Learned estimates of DFT results for known or invented materials (not first-principles results)

I-43d Th3Sb4(110) on F-43m AlAs(110) | ML-r2SCAN+rVV10 with HSE06 band edges | valence band lineup (Th₃Sb₄ measured from AlAs) 0.80 eV
I-42d CuInS₂(103) covered by I-42m Cu₂ZnSiTe₄(110) | ML-r2SCAN+rVV10 with HSE06 band edges | valence band lineup (Cu₂ZnSiTe₄ measured from CuInS₂) 0.41 eV
Pm-3m Ca₃PN(110) covered by Fm-3m MgO(100) | ML-r2SCAN+rVV10 with HSE06 band edges | valence band lineup (MgO measured from Ca₃PN) -4.19 eV
P-43m Cu₃VS₄(110) covered by I4₁/a BaAu₂O₄(112) | ML-r2SCAN+rVV10 with HSE06 band edges | valence band lineup (BaAu₂O₄ measured from Cu₃VS₄) -0.90 eV
P4/mmm Ca₃BN₃(110) covered by F-43m InAs(110) | ML-r2SCAN+rVV10 with HSE06 band edges | valence band lineup (InAs measured from Ca₃BN₃) -0.18 eV
Pm-3m Ca₃BiN(110) covered by P4₂/nmc HfO₂(100), fit 3 | ML-r2SCAN+rVV10 with HSE06 band edges | valence band lineup (HfO₂ measured from Ca₃BiN) -4.77 eV
P63/mmc WS2(0001) on Cmc21 Bi2GeO5(110) | ML-r2SCAN+rVV10 with HSE06 band edges | valence band lineup (WS₂ measured from Bi₂GeO₅) 0.69 eV
I-42m Ag₂ZnSnS₄(001) covered by Fm-3m KCl(100) | ML-r2SCAN+rVV10 with HSE06 band edges | valence band lineup (KCl measured from Ag₂ZnSnS₄) -2.42 eV
Immm CsS(101) covered by I4/mcm SrS₂(001), fit 2 | ML-r2SCAN+rVV10 with HSE06 band edges | valence band lineup (SrS₂ measured from CsS) -1.09 eV
Pcca BiGaO₃(100) covered by Cmce LaOS(201) | ML-r2SCAN+rVV10 with HSE06 band edges | valence band lineup (LaOS measured from BiGaO₃) 1.73 eV
P42/nmc HfO2(101) on Cmc21 Al4CO4(110) | ML-r2SCAN+rVV10 with HSE06 band edges | valence band lineup (HfO₂ measured from Al₄CO₄) -1.42 eV
P4₂/mbc PdSe(100) covered by F-43m GaN(111)A | ML-r2SCAN+rVV10 with HSE06 band edges | valence band lineup (GaN measured from PdSe) -1.21 eV